These calculated values have been blurred a little, so none is exact

| compound | symmetry | system | method | remark | result |
|---|---|---|---|---|---|
| monoclinic hafnium oxide | - | vacancy-mediated F diffusion on the O sublattice, triply positive | approximate DFT-r2SCAN | The guest and the vacancy have formal charges of one sign, so they may repel, and be kept together only by the definition | (1 0 0) in-plane migration barrier 1.25 eV |
| antiferrodistortive strontium titanate | - | vacancy-La pair ($\mathrm{V_{Sr}}$–$\mathrm{La_{Sr}}$) | approximate DFT-HSE06 | sensitive to the host's soft mode; the perfect host can distort, which the reference lacks | association energy (($\mathrm{La_{Sr}}$–$\mathrm{V_{Sr}}$)′ formed from $\mathrm{La_{Sr}}^{•}$ + $\mathrm{V_{Sr}}$′′, energy released on pairing) -0.51 eV |
| HfZrO$_4$ (HZO) | Pc | Y-N pair ($\mathrm{Y_{Hf}}$–$\mathrm{N_{O}}$), an ordered alloy | approximate DFT-HSE06 | - | trap level E$_t$ − E$_v$ (+3/+2) 1.49 eV |
| diamond cubic silicon | Fd$\bar{3}$m | B-Au pair ($\mathrm{B_{Si}}$–$\mathrm{Au_{Si}}$) | approximate DFT-HSE06 | at or just beyond a band edge in HSE06 | trap level E$_t$ − E$_v$ (+2/+1) -0.5 eV |